| Compound | Space group | Functional | Remark | Result |
|---|---|---|---|---|
| largely disordered BeIr–a-ZrO2 interface | - | ML-r2SCAN | a learned potential made the glass | unrelaxed work of separation 3.2 J/m² |
| amorphous Mo82Na18 oxide | - | ML-r²SCAN+rVV10 | a learned potential made the glass | Young's modulus 38 GPa |
| amorphous Mg6Sb24Te70 | - | ML-r²SCAN+rVV10 | a learned potential made the glass | density 5.7 g/cm³ |
| tetragonal Mg3Sc3Co5Au | I4/mcm | ML-r2SCAN | - | energy of formation -0.2 eV/atom |
| monoclinic Ag3Bi4Pd8Rh3 | Cm | ML-r2SCAN | - | bulk modulus 136 GPa |
| monoclinic Cu2Zr3S4 | P2_1/c | ML-r²SCAN+rVV10 | - | estimated band gap 0.0 eV |
| HgSnBr2I4 | C2/m | ML-HSE06 | - | estimated band gap 1.7 eV |
| rhombohedral PtCoO2(01-12)/cubic BaO(100) Schottky contact | - | ML-r²SCAN+rVV10 with HSE06 band edges | this method failed a lab check | electron barrier 2.1 eV |